The following values are all machine-learning estimates of the named functional's results, rather than calculations or measurements. Some random noise has been added.

Within the ML-predicted r2SCAN approximation, the interface segregation energy (lowest-energy interface site minus semiconductor bulk site) for Ca2N (relaxed from COD 2200084) on Si(111) with an interstitial F atom at the interface (remark: an idealized interface) takes the value -3.90 eV.
In this work, the energy of segregation (dopant at the optimal interface site minus dopant in the semiconductor) for Ge on the Si sublattice at the interface of Si(001) with an overlayer of Ca5Ge3 (remark: an idealized interface) at the ML-predicted r2SCAN level is -0.2 eV.
Entry for one As atom in place of a host Ge atom where Ru (hcp) meets Ge(001) (remark: an idealized interface): ML-predicted r2SCAN segregation energy (best interface site versus semiconductor bulk, negative values favour pile-up) = -1.01 eV.
Density functional theory with ML-predicted r2SCAN puts the segregation energy (best interface site versus semiconductor bulk, negative values favour pile-up) for interstitial Ru at the junction of V and Si(110) (remark: an idealized interface) at about -2.8 eV.
Note on the Se-on-Ge substitution at the buried interface of Pt5Ga3 (relaxed from COD 1523253)-covered Ge(001) (remark: an idealized interface): interface segregation energy (lowest-energy interface site minus semiconductor bulk site) with ML-predicted r2SCAN is -2.0 eV.
Result for Rh2Sn on Si(111) with interstitial Au at the interface (remark: an idealized interface), ML-predicted r2SCAN level, minimum segregation energy (interface minus semiconductor interior, at the most favourable site): about -2.5 eV.
For the interfacial dopant segregation energy of substitutional N where Cr (bcc) meets Si(111) (remark: an idealized interface), ML-predicted r2SCAN yields -2.1 eV.
ML-predicted r2SCAN predicts the interfacial segregation energy for interstitial H at the interface of ScGe on Ge(111) (remark: an idealized interface) to be -1.5 eV.
Estimated interface segregation energy (lowest-energy interface site minus semiconductor bulk site) for the B_i defect at the boundary between SiGe(001) and a film of CaGe (remark: an idealized interface) (ML-predicted r2SCAN): about -3.4 eV.
ML-predicted r2SCAN | the Ta interstitial at the junction of YC2 (relaxed from COD 1532420) and Si(110) (remark: an idealized interface) | best-site segregation energy (interface minus semiconductor interior) | -2.9 eV
ML-predicted r2SCAN bulk-to-interface transfer energy (dopant energy at the best interface site minus that in the semiconductor) for Te on the Si sublattice at an interface site in the PdGa/Si(001) stack (remark: an idealized interface): -1.5 eV.
The ML-predicted r2SCAN functional places the interfacial dopant segregation energy for a single Pd interstitial placed at the Ti2In5-on-Si(111) interface (remark: an idealized interface) at -1.73 eV.
In this work, the best-site segregation energy (interface minus semiconductor interior) for the Ni_i defect at the boundary between Si(110) and a film of Ti2Pd (remark: an idealized interface) at the ML-predicted r2SCAN level is -2.0 eV.
Within the ML-predicted r2SCAN approximation, the segregation energy per atom (most stable interface position minus a position inside the semiconductor) for one vanadium atom in an interstitial position located at the Si(110)/Ru boundary (remark: an idealized interface) takes the value about -1.8 eV.
For the Sr5Si3 (relaxed from COD 8101453)/SiGe(001) interface with Na at an interstitial site (remark: an idealized interface), ML-predicted r2SCAN gives the interface segregation energy as about -1.44 eV.
